Surrogate-model predictions

a film of hexagonal Mg(0001) on cubic RbBr(100) was studied in ML-estimated r2SCAN+rVV10 (remark: this method failed a lab check: work of separation), where its interface separation energy equals 0.2 J m-2.
a film of rhombohedral Y<sub>2</sub>C(0001) on β-W(111) was studied in ML-estimated r2SCAN+rVV10, where its interface separation energy equals 3.3 J m-2.
TiO2-terminated BaTiO<sub>3</sub>(001) (cubic perovskite structure) covered by CuZn(110) was studied in ML-estimated r2SCAN+rVV10 (remark: this method failed a lab check: a work of adhesion's change between two substrates), where its work of interfacial separation per unit area equals 1.1 J m-2.
Fm-3m LaSe(100) on P4/nmm NdSF(001) was studied in ML-estimated r2SCAN+rVV10 (remark: this method failed a lab check: work of separation), where its interface separation energy equals 1.1 J m-2.
LaPO<sub>4</sub>(001) (monazite structure) covered by Ru(0001) was studied in ML-estimated r2SCAN+rVV10 (remark: this method failed a lab check: a work of adhesion's change between two substrates), where its work of interfacial separation per unit area equals 1 J m-2.
Within ML-estimated r2SCAN+rVV10, a film of orthorhombic PdS<sub>2</sub>(001) on cubic C(100) is found to have an interface separation energy of 2.5 J m-2.
Within ML-estimated r2SCAN+rVV10, a film of α-Al(100) on orthorhombic Ru<sub>5</sub>Si<sub>3</sub>(100) is found to have an interface separation energy of 4.1 J m-2.
Within ML-estimated r2SCAN+rVV10, a film of cubic RuAl(111) on hexagonal AlB<sub>2</sub>(0001) is found to have an interface separation energy of 5.1 J m-2.
a film of tetragonal Hf<sub>2</sub>Si(101) on orthorhombic BaI<sub>2</sub>(100) was studied in ML-estimated r2SCAN+rVV10 (remark: this method failed a lab check: work of separation), where its interface separation energy equals 0.8 J m-2.
Within ML-estimated r2SCAN+rVV10, a film of hexagonal Cd(0001) on hexagonal La(0001) is found to have an interface separation energy of 1.7 J m-2.
Within ML-estimated r2SCAN+rVV10, a film of tetragonal Cu<sub>2</sub>CdSiTe<sub>4</sub>(110) on cation-ordered rock-salt Li<sub>3</sub>NbO<sub>4</sub>(110) is found to have an interface separation energy of 0.9 J m-2.
NiAl(110) on Li3PO4(010) (lithiophosphate structure) was studied in ML-estimated r2SCAN+rVV10 (remark: this method failed a lab check: a work of adhesion's change between two substrates), where its work of interfacial separation per unit area equals 0.6 J m-2.
a film of fcc Co(110) on fcc Rh(100) was studied in ML-estimated r2SCAN+rVV10, where its interface separation energy equals 4.3 J m-2.
Mo-terminated MoB<sub>2</sub>(0001) (rhombohedral MoB<sub>2</sub> structure) covered by Pd(111) was studied in ML-estimated r2SCAN+rVV10 (remark: this method has passed no lab check, and failed one on pairs that react), where its work of interfacial separation per unit area equals 4.7 J m-2.
a film of cubic GaAs(111)B on cubic AlP(111)A was studied in ML-estimated r2SCAN+rVV10, where its interface separation energy equals 2.6 J m-2.
Within ML-estimated r2SCAN+rVV10, a film of cubic Fe<sub>3</sub>O<sub>4</sub>(100) on monoclinic Ni<sub>3</sub>Sn<sub>4</sub>(001) is found to have an interface separation energy of 1.6 J m-2.